Estimates for ideal, clean interfaces

NbRu(101)/TaP(001) | estimated r2SCAN+rVV10 | separation work: 4.87 J/m2
P-3m1 Co2AlSi2(11-20) on Pna21 BiInO3(100) | estimated r2SCAN+rVV10 (remark: this method failed a lab check: work of separation) | separation work: 1.72 J/m2
Ac(100)/TiH₂(112) | estimated r2SCAN+rVV10 | separation work: 1.61 J/m2
YB₂(101̄0)/CsCl(110) | estimated r2SCAN+rVV10 (remark: this method failed a lab check: work of separation) | separation work: 0.73 J/m2
Rb₂S₃(010)/CaHCl(001) | estimated r2SCAN+rVV10 | separation work: 0.27 J/m2
Ag(110)/ZrTe₃(001) | estimated r2SCAN+rVV10 | separation work: 1.11 J/m2
Pb(001)/rhenium diboride-type ReB₂(101̄0) interface | estimated r2SCAN+rVV10 (remark: this method has passed no lab check, and failed one on pairs that react) | ideal work of separation (W_sep): 2.09 J/m2
Im-3m V(100) on R-3 CaSnF6(01-12) | estimated r2SCAN+rVV10 (remark: this method failed a lab check: work of separation) | separation work: 2.88 J/m2
ThN(100)/Cr₅B₃(001) | estimated r2SCAN+rVV10 | separation work: 3.67 J/m2
HfB₂(101̄1)/AlSb(111)B | estimated r2SCAN+rVV10 (remark: this method failed a lab check: work of separation) | separation work: 1.66 J/m2
LiC(101)/HgCdTe₂(100) [zincblende (110)] | estimated r2SCAN+rVV10 | separation work: 0.33 J/m2
Fm-3m HoAs(100) on Pbcm CaNb2O4(100) | estimated r2SCAN+rVV10 (remark: this method failed a lab check: work of separation) | separation work: 1.2 J/m2
P213 PdGa(100) on Pbcn W2C(111) | estimated r2SCAN+rVV10 | separation work: 3.39 J/m2
Pm-3m TaIr3(100) on Pnma Cr3C2(001) | estimated r2SCAN+rVV10 | separation work: 6.16 J/m2
I4/mmm TiGa3(001) on Pm-3m ErMg(111) | estimated r2SCAN+rVV10 | separation work: 2.7 J/m2
ZrRh₃(110)/Na(100) | estimated r2SCAN+rVV10 | separation work: 1.67 J/m2